Learned estimates of DFT results for possibly hypothetical materials:

LaPtZn in P-62m by ML-r2SCAN meta-GGA -> figure of merit ρ<sub>0λ</sub> 15.9 ×10⁻¹⁶ Ω m²
Cu<sub>4</sub>RuZn<sub>7</sub> in #194 by ML-r2SCAN meta-GGA -> resistivity × MFP, worst axis 18.7 ×10⁻¹⁶ Ω m²
Ca2TiMn18Al24Co32 in Fm-3m by ML-r2SCAN meta-GGA -> ε<sub>2</sub> at 0.75 eV excluding the intraband (Drude) term 35.9
Ba<sub>2</sub>Ga<sub>7</sub>Y in #115 by ML-r2SCAN meta-GGA -> density of states at the Fermi energy 0.350 per eV per atom